Be3Cl8Zn (P21212, no. 18) was studied in ML-r2SCAN+rVV10, where its modulus of rigidity (G) equals 7.6 GPa.